# Learned estimates of DFT results for possibly hypothetical materials (not calculations)

According to ML-DFT-r2SCAN, Ti2Pt11 (R-3m) has a plasma frequency ω$_{p}$ of 3.80 eV.
According to ML-DFT-r2SCAN, cubic MoCrCo$_{2}$ (Fm$\bar{3}$m) has a plasma frequency ω$_{p}$ of 3.93 eV.
According to ML-DFT-r2SCAN, orthorhombic TaTiZn$_{5}$Cu (Cmc2$_{1}$) has a plasma frequency ω$_{p}$ of 3.12 eV.
At the ML-DFT-r2SCAN level, tetragonal La$_{2}$MnIr$_{3}$Si$_{4}$ (P4/mmm) shows a plasma frequency ω$_{p}$ of 2.69 eV.
According to ML-DFT-r2SCAN, cubic Ti$_{24}$N$_{17}$F$_{3}$ (Pm$\bar{3}$m) has a plasma frequency ω$_{p}$ of 3.02 eV.
According to ML-DFT-r2SCAN, tetragonal ordered BaMg$_{0.5}$Zn$_{3.5}$ (I$\bar{4}$m2) has a plasma frequency ω$_{p}$ of 4.24 eV.
At the ML-DFT-r2SCAN level, monoclinic Y$_{10}$Co$_{2}$Si$_{10}$B$_{3}$Rh$_{10}$ (C2/m) shows a plasma frequency ω$_{p}$ of 2.15 eV.
According to ML-DFT-r2SCAN, V3Pd25In4 (Fm-3m) has a plasma frequency ω$_{p}$ of 2.66 eV.